Approximate values from a learned model for possibly hypothetical materials (not calculations).

[ML-r2SCAN+rVV10 with HSE06 band edges] ML MoSSe (S side down) in contact with Mo(110) (remark: this method failed a lab check): barrier height ΦBn = 0.65 eV
[ML-r2SCAN+rVV10 with HSE06 band edges] monolayer antimonene on Fe(100) (remark: this method failed a lab check): barrier height ΦBn = 0.95 eV